Estimates, from a fitted model

# ML-estimated thermal conductivity [W/(m K)]; ML-estimated volume per atom [Å³]; ML-estimated polycrystalline bulk modulus [gigapascals]; ML-estimated formation enthalpy [eV/atom]
BaB2Si3O10: 2.75, 12.0, 100, -3.11
BaSe3Zr: 0.79, 28, 61, -1.89
ordered BaTe0.5Se0.5S: 0.86, 31, 36, -1.58
Co3Yb3Ba4Ge2As10: 1.73, 24, 58, -0.91
CoSb2S4 [Pnma, no. 62]: 1.38, 22, 33, -0.36
Te2Ag5I: 0.214, 25, 43, -0.17
RuSe3: 4.51, 19.7, 76, -0.46
PdTmSb: 3.04, 23, 100, -1.19
CuPd2O4: 5.7, 11.3, 150, -0.61
Be3Br10Se: 0.91, 30, 10, -0.81
Cs2Ag2Ge4Bi2Te9: 0.366, 34, 22, -0.34
FeBrO: 6.9, 18.4, 33, -1.25
ScEuSe3 [Pnma, no. 62]: 1.31, 24, 65, -1.96
Eu2Si2O7: 4.99, 13.0, 130, -3.37
V0.91Mg1.09GaO4: 6.5, 10.4, 160, -2.67
HfSeS: 6.0, 24, 37, -1.63
TbSbSe2O: 1.54, 22, 63, -1.73
HoLuO3: 3.21, 13.7, 160, -3.90
CuCo0.64Sn1.36S4: 1.12, 19.4, 69, -0.54
Ca0.68Cd0.32O: 5.7, 13.5, 120, -2.65
Cu3Ti6Sm4O21: 2.11, 11.6, 150, -3.07
Ga3SbAs2: 12.4, 24, 68, -0.34
Y3Sb4Ru3: 5.9, 21, 110, -0.78
ZnMnCu: 30.9, 13.8, 90, -0.09
La2SrNa2P4O15: 1.80, 13.0, 80, -3.11
MgN: 10.7, 11.3, 110, -0.69
Ga5Tb3S12: 1.79, 22, 63, -1.47
Ca0.05Yb0.95Zn2As2: 2.50, 21, 65, -0.76
Bi2Tl6Sb2Se9: 0.458, 29, 36, -0.34
Ag2BeSiSe4: 0.52, 22, 62, -0.49
TmSr2Bi2: 1.07, 34, 41, -0.97
GaAs0.89Sb0.11: 13.2, 23, 71, -0.38